| formula | space group | theory | result |
|---|---|---|---|
| CaGa2Te4 | P2_1 | ML-r2SCAN meta-GGA | electronic permittivity 8.2 |
| Rb3MnTl3Cl8 | Ccc2 | ML-HSE06 hybrid DFT | electronic permittivity 3.02 |
| Tb(HSiO2)3 | R3m | ML-HSE06 hybrid DFT | electronic permittivity 2.67 |
| C12H8Ca2O6 | P2_1/c | ML-HSE06, on the structure from r2SCAN+rVV10 | electronic permittivity in HSE06 2.98 |
| AgSn(SO4)2 | R-3 | ML-PBEsol+U | electronic permittivity 3.68 |
| ordered Al1.5Ga1.5RhO6 | Pna2_1 | ML-HSE06 hybrid DFT | electronic permittivity 4.07 |
| ordered Cs0.5K0.5PbAs | P3m1 | ML-HSE06 hybrid DFT | electronic permittivity 9.6 |
| Y3TiO6 | R-3 | ML-HSE06 hybrid DFT | electronic permittivity 3.84 |
| KAl2ZnAs3S6 | P-1 | ML-r2SCAN meta-GGA | electronic permittivity by r2SCAN 4.90 |
| Na8HPdCl9 | P4/ncc | ML-r2SCAN meta-GGA | electronic permittivity 2.65 |
| CaCuF4 | I4/mcm | ML-HSE06, on the structure from r2SCAN+rVV10 | electronic permittivity in HSE06 2.29 |
| LaCrB3Sb2O12 | Cc | ML-r2SCAN meta-GGA | electronic permittivity by r2SCAN 3.88 |
| C6H4Cl2N2NiTe | Pmma | ML-HSE06 hybrid DFT | electronic permittivity 3.55 |
| magnesium zirconium trioxide (MgZrO3) | R3c | ML-r2SCAN meta-GGA | electronic permittivity by r2SCAN 3.99 |
| BaCaZnF6 | Ama2 | ML-HSE06 hybrid DFT | electronic permittivity 2.15 |
| zinc aluminum sulfide (ZnAl2S4) | Fd-3m | ML-HSE06 hybrid DFT | electronic permittivity 5.64 |
| Cs2NiTiTe4 | Fddd | ML-r2SCAN meta-GGA | electronic permittivity by r2SCAN 7.21 |
| NdTeO3Br | P-1 | ML-r2SCAN meta-GGA | electronic permittivity by r2SCAN 3.82 |
| Ba2Sr6Mg4Zn3As10 | P2_1 | ML-r2SCAN and r2SCAN+rVV10 | electronic permittivity 8.6 |
| Zn3Ti2GeN6 | P63/m | ML-r2SCAN and HSE06 | electronic permittivity 6.18 |
| CaMn8V3F24 | Cc | ML-r2SCAN+U and HSE06 | electronic permittivity 2.27 |
| SrMgAs3O2N5 | P2_1/c | ML-r2SCAN meta-GGA | electronic permittivity 4.06 |
| Sr2SnSe2S2 | Ama2 | ML-r2SCAN and HSE06 | electronic permittivity 5.08 |
| KLaTcAsO8 | P-1 | ML-r2SCAN+U and HSE06 | electronic permittivity 3.15 |
| Ba2GeTiO6 | Fm-3m | ML-HSE06 hybrid DFT | electronic permittivity 4.86 |
| Dy6MnGe2S14 | P3 | ML-r2SCAN and PBEsol+U | electronic permittivity 7.62 |
| CuAlSSe4 | I-4 | ML-HSE06 hybrid DFT | electronic permittivity 7.41 |
| CaGe3Se4 | R3m | ML-r2SCAN meta-GGA | electronic permittivity by r2SCAN 17.1 |
| LiAl7O2N6 | Pmc2_1 | ML-HSE06 hybrid DFT | electronic permittivity 3.68 |
| Ba4Zn4Sb3PF4 | P2_1/c | ML-r2SCAN and r2SCAN+rVV10 | electronic permittivity 7.97 |
| LHO (La2Hf2O7) | Fd-3m | ML-HSE06 hybrid DFT | electronic permittivity 4.05 |
| Ca7NbTi2N9 | P2_1/m | ML-HSE06 hybrid DFT | electronic permittivity 5.44 |